{"compound": "film of hexagonal La(0001) on monoclinic Y₂Si₂O₇(010), fit 2", "method": "ML-r2SCAN+rVV10", "remark": "this method failed a lab check", "work of separation [J/m²]": 1.46}
{"compound": "Fd-3m La2Hf2O7(110) on P63mc Al4SiC4(10-10)", "method": "ML-r2SCAN+rVV10", "remark": "this method failed a lab check", "work of separation [J/m²]": 1.44}
{"compound": "Fm-3m La(111) on P63/mmc WS2(0001)", "method": "ML-r2SCAN+rVV10", "remark": "this method failed a lab check", "work of separation [J/m²]": 1.23}
{"compound": "film of hexagonal Ti₃Se₄(101̄0) on monoclinic LaVO₄(010)", "method": "ML-r2SCAN+rVV10", "remark": "this method failed a lab check", "work of separation [J/m²]": 1.26}